compound; space group; functional; result
CaMn4O5; P-1, no. 2; ML-HSE06 hybrid DFT; optical dielectric constant 4.26
BaCeVNiO6; P1, no. 1; ML-r2SCAN+U and HSE06; optical dielectric constant 5.05
CaMgBe4P4; P-3m1, no. 164; ML-r2SCAN meta-GGA; r2SCAN electronic dielectric constant 8.8
Ba9MgAl10O25; C2221; ML-PBE0; optical dielectric constant 2.94
K2Cu2ZrS4; P42/mcm, no. 132; ML-r2SCAN meta-GGA; r2SCAN electronic dielectric constant 4.78
GdO(WO3); P21/c, no. 14; ML-HSE06 hybrid DFT; optical dielectric constant 5.11
CaLaTa2B3O12; P42/mnm, no. 136; ML-r2SCAN meta-GGA; r2SCAN electronic dielectric constant 3.91
chlorotrifluoromethane; Cmce, no. 64; ML-r2SCAN meta-GGA; r2SCAN electronic dielectric constant 2.02
CsCr2OsO6; P63/mcm, no. 193; ML-HSE06 hybrid DFT; optical dielectric constant 4.09
Al2TeSe2; Cc, no. 9; ML-r2SCAN and r2SCAN+rVV10; optical dielectric constant 6.07
RuSbTe; P21/c; ML-r2SCAN meta-GGA; optical dielectric constant 20.1
Gd12V3As2Se9O15; P2/m; ML-HSE06 hybrid DFT; optical dielectric constant 6.28
SrLuAlZrO6; I-42m, no. 121; ML-DFT-LDA; optical dielectric constant 4.27
MnP4O12; C2/c; ML-r2SCANh; optical dielectric constant 3.12
Ba3SrNb2O9; P63/m; ML-r2SCAN meta-GGA; r2SCAN electronic dielectric constant 3.82
BaMg5O6; P31m; ML-r2SCAN meta-GGA; r2SCAN electronic dielectric constant 3.16
TlCeCuSe3; Cmcm, no. 63; ML-HSE06 hybrid DFT; optical dielectric constant 8.7
Zn4OS3; P-43m, no. 215; ML-r2SCAN meta-GGA; r2SCAN electronic dielectric constant 5.38
KNaLi2Te2; P-3m1, no. 164; ML-r2SCAN meta-GGA; r2SCAN electronic dielectric constant 4.39
Ca3Y5Ag5Sn2Te12Se3; Cmcm, no. 63; ML-HSE06 hybrid DFT; optical dielectric constant 10.0
TaTiNb3Zn2Pb4O18; P-1, no. 2; ML-HSE06 hybrid DFT; optical dielectric constant 5.41
CsHf4ON5; R-3m, no. 166; ML-HSEsol; optical dielectric constant 5.48
strontium hexafluoroaurate; P63, no. 173; ML-HSE06 hybrid DFT; optical dielectric constant 2.43
Ba2Bi2O5; P-1; ML-r2SCAN meta-GGA; optical dielectric constant 4.32
RbGa3Te4; Cm, no. 8; ML-HSE06 hybrid DFT; optical dielectric constant 7.02
Sr3Ce3NpN8; R-3m, no. 166; ML-r2SCAN meta-GGA; optical dielectric constant 7.91
Cs2Cd3Cl8; P4212, no. 90; ML-HSE06 hybrid DFT; optical dielectric constant 2.85
Ba2InMoO6; P21/c; ML-HSE06 hybrid DFT; optical dielectric constant 4.69
PbSb2B2O7; R32, no. 155; ML-r2SCAN meta-GGA; optical dielectric constant 4.25
Nb3BiTe3Se9S16; P-43m, no. 215; ML-r2SCAN meta-GGA; optical dielectric constant 6.63
Ag2Si2Se5; Ccc2; ML-HSE06 hybrid DFT; optical dielectric constant 6.15
zinc metaarsenite; P42/mbc, no. 135; ML-HSEsol; optical dielectric constant 3.69